Estimated by a model fitted to DFT

Q: What does surrogate DFT-HSE06 give for interstitial K next to interstitial K in wurtzite ZnO [P63mc]?
A: The pairing energy for neutral pair from neutral constituents (energy released on pairing) is -0.35 eV.

Q: What does ML-DFT-HSE06 give for As substituting for O adjacent to Ba substituting for In (As_{O}–Ba_{In}) in cubic In2O3?
A: The pairing energy for neutral pair from neutral constituents (energy released on pairing) is 2.04 eV.

Task: estimate the ML-DFT-HSE06 result for C substituting for O adjacent to In substituting for Zr (C_{O}–In_{Zr}) in m-ZrO2.
Answer: pairing energy for neutral pair from neutral constituents (energy released on pairing) 3.12 eV

Q: What does ML-predicted DFT-HSE06 give for Al substituting for Hf adjacent to Mg substituting for Si (Al_{Hf}–Mg_{Si}) in zircon-type HfSiO4?
A: The pairing energy for Al_{Hf} (q = -1) + Mg_{Si} (q = -1) ⇌ (Al_{Hf}-Mg_{Si}) (q = -2) (energy released on pairing) is 0.49 eV.